Surrogate-model predictions for known or invented materials (not first-principles results)

[ML-DFT-r2SCAN] yttrium chromium carbide (Y2CrC2) (C2/m): reflectance (650 nm) = 41.8 %
[ML-DFT-r2SCAN] zirconium nickel antimonide (Zr5NiSb2) (Immm): reflectance (650 nm) = 50.1 %
[ML-DFT-r2SCAN] Ba3Pb5 intermetallic (Cmcm): reflectance (650 nm) = 53.2 %
[ML-r²SCAN+rVV10] tin yttrium sulfide (SnY6S8) (Fm-3m): reflectance (650 nm) = 27.6 %
[ML-r²SCAN+rVV10] Be4GaS5 (I4/m): reflectance (650 nm) = 13.7 %
[ML-DFT-r2SCAN] VFeCuZn intermetallic (P4mm): reflectance (650 nm) = 56.2 %
[ML-DFT-r2SCAN] Y3Te2Sn2 (C2/m): reflectance (650 nm) = 39.4 %
[ML-DFT-r2SCAN] La5Ga3 intermetallic (I4/mcm): reflectance (650 nm) = 60.6 %
[ML-DFT-r2SCAN] Pd6SnTe2 (I4mm): reflectance (650 nm) = 65.7 %
[ML-DFT-r2SCAN] Ni6IrPd intermetallic (P4/mmm): reflectance (650 nm) = 71.1 %
[ML-r²SCAN+rVV10] platinum gallium antimonide (Pt2GaSb) (Pmn21): reflectance (650 nm) = 54.9 %
[ML-DFT-r2SCAN] Hf28Zr4Bi8SeS7 (P3m1): reflectance (650 nm) = 51.8 %
[ML-DFT-r2SCAN] TaV2W3Mo6 intermetallic (Cmmm): reflectance (650 nm) = 60.1 %
[ML-DFT-r2SCAN] Sc2Ni2Co intermetallic (C2/c): reflectance (650 nm) = 58.1 %
[ML-DFT-r2SCAN] La2NiGa3Ti4 intermetallic (C2): reflectance (650 nm) = 54.0 %
[ML-DFT-r2SCAN] lanthanum silver silicide (La2Ag3Si3) (Pmmn): reflectance (650 nm) = 47.5 %